Calculated results with some random noise added

approximate HSE06 predicts that C on O's site next to Zr on Hf's site in monoclinic HfO2 (P21/c) has a (+1/-2) defect level above the top of the valence band of 3.15 eV.
approximate HSE06 predicts that a Ca–vacancy defect pair (CaAl–VN) in wurtzite AlN (P63mc) has a (+2/+1) defect level above the top of the valence band of 1.86 eV.